{"formula": "Sr2ScAsO6", "sg": "P-1", "xc": "ML-r²SCAN, quasi-harmonic to first order", "r²SCAN orientation-averaged coefficient of linear thermal expansion at room temperature [ppm/K]": 8.8}
{"formula": "Ba2Sr4Ga3Si6Ge3", "sg": "P-1", "xc": "ML-DFT (r2SCAN)", "mean linear CTE at room temperature [ppm/K]": 13.8}
{"formula": "Ca3Al3SbTi2O14", "sg": "P321", "xc": "ML-DFT (r2SCAN)", "mean linear CTE at room temperature [ppm/K]": 7.6}
{"formula": "CaPt2B", "sg": "P6222", "xc": "ML-DFT (r2SCAN)", "mean linear CTE at room temperature [ppm/K]": 9.6}
{"formula": "Co6Ge2B", "sg": "P-62m", "xc": "ML-DFT (r2SCAN)", "mean linear CTE at room temperature [ppm/K]": 13.0}
{"formula": "CaAs4O9", "sg": "Pm", "xc": "ML-r²SCAN+U", "mean linear CTE at room temperature [ppm/K]": 9.4}
{"formula": "Zr2(TiN2)N2", "sg": "P-3m1", "xc": "ML-DFT (r2SCAN)", "mean linear CTE at room temperature [ppm/K]": 10.6}
{"formula": "YHgBP4", "sg": "P-4m2", "xc": "ML-DFT (r2SCAN)", "mean linear CTE at room temperature [ppm/K]": 9.8}
{"formula": "Pr2V3Ga3Co8", "sg": "P2/m", "xc": "ML-r²SCAN, quasi-harmonic to first order", "r²SCAN orientation-averaged coefficient of linear thermal expansion at room temperature [ppm/K]": 11.0}
{"formula": "BaLa2MnS5", "sg": "I4/mcm", "xc": "ML-DFT (r2SCAN)", "mean linear CTE at room temperature [ppm/K]": 14.9}
{"formula": "AcH(CN2)", "sg": "P21/m", "xc": "ML-DFT (r2SCAN)", "mean linear CTE at room temperature [ppm/K]": 12.0}
{"formula": "NbTi3Re6Ag2", "sg": "P3m1", "xc": "ML-r²SCAN, quasi-harmonic to first order", "r²SCAN orientation-averaged coefficient of linear thermal expansion at room temperature [ppm/K]": 6.3}
{"formula": "Ho6FeSb2", "sg": "P-62m", "xc": "ML-r²SCAN+rVV10", "mean linear CTE at room temperature [ppm/K]": 11.4}
{"formula": "Ti8Fe2S5", "sg": "Pmma", "xc": "ML-r²SCAN+rVV10", "mean linear CTE at room temperature [ppm/K]": 9.8}
{"formula": "ScTa3N4", "sg": "Pm-3m", "xc": "ML-r²SCAN, quasi-harmonic to first order", "r²SCAN orientation-averaged coefficient of linear thermal expansion at room temperature [ppm/K]": 8.2}
{"formula": "Sc8Ti9SbN14", "sg": "Fm-3m", "xc": "ML-r²SCAN, quasi-harmonic to first order", "r²SCAN orientation-averaged coefficient of linear thermal expansion at room temperature [ppm/K]": 8.2}